Yttrium-site magnesium (Mg(Y)) in GaYO₃ (Pnma, No. 62) (under the most favorable growth conditions for the defect) was studied in ML-r2SCAN with HSE06 band edges (remark: further charges may be stable), where its charge-state -1 formation energy (E_F at the VB maximum) equals 3.39 eV.

La2Ca3MgAl5 (P-6m2) was studied in ML-DFT-r2SCAN, where its C13 equals 24 GPa.

Pd₄Mo₅Bi₂Ga₄Sc₂ (Pmmn, No. 59) was studied in ML-DFT-r2SCAN, where its cohesion energy calculated with SO coupling equals 4.36 eV/atom.

Ac₄MnGeW₈O₃₄ (P2₁/c, No. 14) was studied in ML-HSE06, on the structure from r2SCAN, of the electrons alone, at long wavelengths, where its refractive index (RI) equals 1.98.

La₃Ca₃Sb₃S₆N₂Cl₆ (P2₁/m, No. 11) was studied in ML-r2SCAN with spin–orbit coupling, where its conduction-band spin-splitting coefficient α equals 0.0000 eV Å.

Ca₃Rb₂Si₃O₁₀ (P1̄, No. 2) was studied in ML-DFT-HSE06, where its density equals 3.40 g/cc.

HfCO₄ (I4₁/amd, No. 141) was studied in ML-DFT-r2SCAN, where its vibrational free energy at 50 K equals 102.6 meV per atom.

amorphous Si84W16 oxide was studied in ML-r2SCAN+rVV10 (remark: a learned potential made the glass), where its mean bond length ⟨d⟩ equals 1.688 Å.

Mo₃₆N₁₉ (C2/m, No. 12) was studied in ML-DFT-r2SCAN, where its R at the reflectance dip equals 54.3 %.

InSbSeS2 (Cm) was studied in ML-r2SCAN with spin–orbit coupling, where its conduction-band spin-splitting coefficient α equals 0.3802 eV Å.

ZnPt₂PdHf₂ (Ibam, No. 72) was studied in ML-DFT-r2SCAN, where its volume-normalised absorption cross-section of a small spherical particle in water over 700–1350 nm equals 5.16 μm²/μm³.

Cs2Li2TiS4 (P42/mcm) was studied in ML-r2SCAN with spin–orbit coupling, where its valence-band spin-splitting strength α_v equals 0.0000 eV Å.

Zn₂Rh₂La₃Ge₂Si₂ (Immm, No. 71) was studied in ML-DFT-r2SCAN, where its fraction of incident sunlight absorbed by an opaque specimen equals 48.4 %.

GaTlSrSe₄ (C2/m, No. 12) was studied in ML-r2SCAN+rVV10, where its vibrational free energy at 600 K equals -221 meV per atom.

Ga₆In₃Y₁₀La₅ (I4/mcm, No. 140) was studied in ML-DFT-r2SCAN, where its minimum plasma frequency equals 1.05 eV.

TcTe₂ (P3̄m1, No. 164) was studied in ML-r2SCAN+rVV10, where its interband contribution to ε_2 at 2 eV equals 13.0.